Machine-learning estimates for materials that may not exist (not first-principles results)

ML-HSE06 on a learned potential's paths run on ZrTaN3 [R-3], Zr vacancy migration, ion charge: 2, path: the easiest finished: migration energy barrier = 2.48 eV
ML-HSE06 run on Na2HgSnS4 [I-4], neutral point defect V_{S}, S-rich limit finished: defect formation enthalpy ΔH_f = 1.60 eV
ML-r²SCAN+rVV10 with HSE06 band edges run on Sn3GeSe4 [Pm], S on Se's site, in the growth that favours it most (remark: further charges may be stable) finished: formation energy with the Fermi level at midgap = 0.09 eV
ML-r²SCAN with HSE06 band edges run on SiGe (110) covered by Ru2P (remark: this method failed a lab check) finished: barrier height Φ_Bn = 0.64 eV